Estimates from a network trained on simulations (not calculations)

ZrNI bilayer (space group No. 59) / ML-r²SCAN+rVV10 (remark: this method failed a lab check) / work of separation 0.261 J/m²
BaLuHO2 (P1) / ML-r²SCAN+U, with HSE06's ε∞ / static dielectric constant 17.5
rhodium boride (Rh2B) (P1) / ML-r²SCAN / formation energy -0.30 eV/atom
Mg2PdO4 (P4122) / ML-r²SCAN / formation energy -1.96 eV/atom